Estimated by a model fitted to DFT

## cubic Y2O3 (Ia-3, No. 206), carbon at the yttrium position paired with germanium at the yttrium position (CY–GeY)
surrogate HSE06 hybrid DFT results
binding energy Eb (> 0 is attractive) for C_{Y}^{-3} + Ge_{Y}^{-1} -> (C_{Y}-Ge_{Y})^{-4}: 1.09 eV

## diamond-cubic Ge, diffusion of interstitial antimony, q=+1
estimated r2SCAN meta-GGA results
migration barrier: 0.9 eV

## 4H-SiC, palladium at the carbon position paired with the carbon vacancy (PdC–VC)
estimated HSE06 hybrid DFT results
remark: shallow levels aren't counted
(−1/−2) level relative to the valence band maximum: 2.68 eV

## monoclinic HfO2, tungsten at the hafnium position paired with a chromium interstitial (W_{Hf}–Cr_{i})
ML-estimated HSE06 hybrid DFT results
binding energy Eb (> 0 is attractive) for W_{Hf}^{0} + Cr_{i}^{0} -> (W_{Hf}-Cr_{i})^{0}: 0.62 eV